Surrogate-model predictions for materials that may not exist (not first-principles results):

Crystal & Space group & Method & CBM effective mass [m0] \\
\hline
Ag2FeMo2O8 & P-1 & ML-r²SCAN+U & 3.4 \\
Cr2Sb2O11 & R32 & ML-r²SCAN+U & 4.8 \\